Within an ML model of a dielectric-dependent hybrid + spin-orbit coupling, β-Al0.25In0.25Ga1.5O3/β-AlIn0.25Ga0.75O3 (substrate: β-Ga2O3(010)) (remark: this method failed a lab check) is found to have a valence band lineup (first layer measured from the second layer) of 0.09 eV.
Within an ML model of a dielectric-dependent hybrid + spin-orbit coupling, β-Al0.5In0.25Ga1.25O3/β-Al0.5Ga1.5O3 (substrate: β-AlGaO3(−201)) (remark: this method failed a lab check) is found to have a valence band lineup (first layer measured from the second layer) of 0.25 eV.